None of the values below was calculated or measured; each is a machine-learned estimate of what the named method would yield. Some random noise has been added.

Turning to the Ag_i defect at the buried interface of Hf5Ge3 (Mn5Si3 type)-covered Si(111) (remark: an idealized interface), the ML-predicted r2SCAN segregation energy amounts to -2.1 eV.
Result for a complex of one vacancy and two Be on adjoining lattice sites in Si after capturing one C atom in an interstitial position, ML-predicted HSE06 level, attachment energy (one extra neutral interstitial joining a neutral cluster, positive if bound): about 5.0 eV.
[ML-predicted HSE06] The interstitial trapping energy for a vacant site bordered by four Sb in substitutional positions in Si with an interstitial Ag atom attached (remark: all defects neutral) is 2.2 eV.
Checked the ML-predicted r2SCAN work of adhesion (energy per area to part the interface into relaxed surfaces, leaving the impurity where the energy is lower) for Mo2C(111) (ζ-Fe2N structure) coated with In(101), with an amount of N equivalent to 0.40 ML at the boundary (remark: not checked against measurements) and got about 1.24 J/m².
Method: ML-predicted HSE06; property: pair binding energy; structure: the 1NN complex of substitutional Zr on the Ge site with one Li atom in place of a host Si atom in SiGe (remark: all defects neutral); value: about 2.26 eV.
For the relaxed work of adhesion of Ti-ended TiB2(0001) (aluminium diboride structure) coated with La(111), with N impurities at 1.4e15 cm⁻² at the boundary (remark: this method has passed no lab check, and failed one on pairs that react), ML-predicted r2SCAN+rVV10 yields 4.5 J/m².
For Cu at an interstitial site held at the vacancy-dopant cluster SV in silicon, the trapping energy (energy released when the neutral cluster binds one more neutral interstitial) expected from ML-predicted HSE06 is 3.5 eV.
Property: relaxed separation work (lower of the values for leaving the impurity on the film or on the substrate); system: an overlayer of Ta(110) on ZrO2(001) (tetragonal zirconia structure) with S at 11.6 atoms per nm² at the buried interface (remark: not checked against measurements); ML-predicted r2SCAN value: 0.10 J/m².
When V3Si on Si(110) with a single Ga atom replacing Si at the interface (remark: an idealized interface) is treated with ML-predicted r2SCAN, the segregation energy (dopant energy at the best interface site minus that inside the semiconductor) is -1.15 eV.
For Co(0001) deposited over 0.67 ML of O on Ti-ended Mn5Si3-type Ti5Si3(0001) (remark: not checked against measurements), we find the ML-predicted r2SCAN relaxed work of separation to be 1.51 J/m².
Within the ML-predicted HSE06 approximation, the pairwise binding energy for the 1NN complex of the Cu-on-B substitution with the C_As substitutional defect in zinc-blende BAs (remark: all defects neutral) takes the value 0.9 eV.
Turning to a single Se atom replacing Si at the boundary between Si(001) and a film of amorphous TiO2 (remark: an idealized interface; a learned potential made the glass), the ML-predicted r2SCAN segregation energy per dopant atom amounts to -0.86 eV.
